crystal, theory, remark, EWF [eV]
a-HfO2/Pd3Fe interface, ML-r²SCAN, a learned potential made the glass; this method failed a lab check, 4.73
a-Al2O3/Al3Hf interface, ML-r²SCAN, a learned potential made the glass; this method failed a lab check, 3.69
a-HfO2/Mo3Pt interface, ML-r²SCAN, a learned potential made the glass; this method failed a lab check, 4.03
a-HfSiO4/Pb3Sb interface, ML-r²SCAN, a learned potential made the glass; this method failed a lab check, 4.27
a-ZrO2/RuSn interface, ML-r²SCAN, a learned potential made the glass; this method failed a lab check, 4.35
a-SiO2/Mo3Pt interface, ML-r²SCAN, a learned potential made the glass; this method failed a lab check, 4.27
"a-Al2O3/crystalline Ti3MoN4 interface, with 7 interfacial O atoms per nm²", ML-r²SCAN, a learned potential made the glass; this method failed a lab check, 5.99
a-HfO2/Y3Ta interface, ML-r²SCAN, a learned potential made the glass; this method failed a lab check, 3.29
a-HfSiO4/SiTa interface, ML-r²SCAN, a learned potential made the glass; this method failed a lab check, 4.33
"a-ZrO2/V3Be interface, with 4.5 interfacial O atoms per nm²", ML-r²SCAN, a learned potential made the glass; this method failed a lab check, 3.95
a-HfO2/Pt3Re interface, ML-r²SCAN, a learned potential made the glass; this method failed a lab check, 4.85
"a-HfO2/Ta3Zr interface, with 2 interfacial O atoms per nm²", ML-r²SCAN, a learned potential made the glass; this method failed a lab check, 3.70